Machine-learning estimates, not calculations

Task: estimate the surrogate HSE06 result for a complex of As replacing an O atom and Na on the Ga site in β-Ga2O3 (remark: shallow levels aren't counted).
Answer: -1/-2 ionization level above the VBM 3.31 eV

Q: What does estimated HSE06 give for a nearest-neighbor pair of a Fe_La substitution and iron at an aluminum site in rhombohedral LaAlO3 in R-3c (remark: shallow levels aren't counted)?
A: The transition level above valence band (+1/0) is 0.81 eV.